crystal	space group	system	theory	remark	result
Ca3NiZn	P63mc	-	ML-r2SCAN meta-GGA	-	plasma frequency 3.1 eV
PtAs2O6	Pmna	-	ML-r2SCAN meta-GGA	-	estimated band gap 2.2 eV
TaB12	Fm-3m	(311) surface	ML-r2SCAN meta-GGA	-	surface energy 2.6 J/m2
ordered Mg0.875Cd0.125SnO3	P4/mcc	-	ML-r2SCAN meta-GGA	without LO-TO splitting	top optical phonon 734 cm-1
CaMg3GeN4	I41/a	C on N's site	ML-DD-RSH-CAM	further charges may be stable	transition level above valence band (+1/0) 1.2 eV
Y3WH7	Cmcm	(W_Y + Y_W) defect complex, charge: 0	ML-r2SCAN meta-GGA	-	energy to exchange two nearby atoms 4.7 eV
Nb2O5 (111)/GeF2 (011)	-	-	ML-r2SCAN+rVV10	this method failed a lab check	work of separation 0.7 J/m²
Pb10H9Cl2HgN3	P-1	-	ML-r2SCAN+rVV10	-	mean electron mass 0.5 m_e
Ge2Ir10PdRh7	P4/mmm	-	ML-r2SCAN meta-GGA	-	plasma frequency 5.0 eV
melt-quenched amorphous Y18.2Hf18.2O63.6	-	-	ML-r2SCAN+rVV10	a learned potential made the glass	formation energy -3.8 eV/atom
ZnCoAs2O7	P21/c	-	ML-r2SCAN+U	-	energy of formation -1.5 eV/atom
AlSb/InAsP (P content 25%) heterostructure grown on GaSb(001)	-	-	ML-HSE06 with spin–orbit coupling	this method failed a lab check	hole barrier from the first layer into the second 0.3 eV
Sc7Cu2Pd8Au	P4/mmm	(Cu_Pd + Pd_Cu) defect complex, charge: 0	ML-r2SCAN meta-GGA	-	energy to exchange two nearby atoms -0.1 eV
FeCo2Ga–6H-SiC (000-1) interface	-	-	ML-r2SCAN with HSE06 band edges	this method failed a lab check	electron barrier 1.1 eV
LaTlCu6Ga4Rh4O24	P23	-	ML-r2SCAN meta-GGA	-	energy of formation -1.3 eV/atom
Td-WTe2 contact to monolayer MoSi2N4	-	-	ML-r2SCAN+rVV10 with HSE06 band edges	this method failed a lab check	electron barrier 0.9 eV
melt-quenched amorphous Zr18.8La8.7Ti7.3O65.2	-	-	ML-r2SCAN with HSE06's shift	a learned potential made the glass; this method failed a lab check	estimated Tauc gap 4.6 eV
K2O (111)/TiAl3 (001)	-	-	ML-r2SCAN+rVV10	this method failed a lab check	work of separation 0.4 J/m²
Sr3YAsTe2Se	R3m	-	ML-r2SCAN+rVV10	-	bulk modulus 47 GPa
Sr2CuGe2O7	P-421m	(1 0 1) slab	ML-r2SCAN+rVV10	-	ionization energy 5.3 eV
K2Y2ZrSc6Se16	Imm2	-	ML-r2SCAN+rVV10	-	hole mass 0.8 m_e
Na2Cr2O7	Cmce	(1 0 1) slab	ML-r2SCAN meta-GGA	-	ionization energy 7.6 eV
WRh2Pd	Ama2	-	ML-r2SCAN meta-GGA	-	plasma frequency 3.2 eV
Ti-terminated PbTiO3 (100) (tetragonal perovskite type) covered by W (110)	-	-	ML-r2SCAN+rVV10	this method failed a lab check	work of separation 2.3 J/m²
melt-quenched amorphous Zn20.8In16.7W4.2O58.3	-	-	ML-r2SCAN+rVV10	a learned potential made the glass	Young's modulus 94 GPa
Pr2Gd2SnBi6S17	P-1	-	ML-r2SCAN meta-GGA	-	electronic permittivity 9
YBi2O4Br	P4/mmm	-	ML-r2SCAN meta-GGA	without LO-TO splitting	top optical phonon 538 cm-1
TaCr2 on CdS(10-10)	-	-	ML-r2SCAN meta-GGA	-	interface energy 0.7 J/m²
GeS2	P21/c	sulfur vacancy diffusion, ion charge: -2, path: the easiest	ML-r2SCAN+U on a learned potential's paths	-	migration barrier 0.8 eV
TmMn3Cr8B8	R-3m	(01-12) slab	ML-r2SCAN meta-GGA	-	work function 4.2 eV
Zr2CrGe	P21/m	(100) surface	ML-r2SCAN meta-GGA	-	adsorption energy of H by r2SCAN -1.0 eV
MgS (100)/FeS2 (100)	-	-	ML-r2SCAN+rVV10	this method failed a lab check	work of separation 0.9 J/m²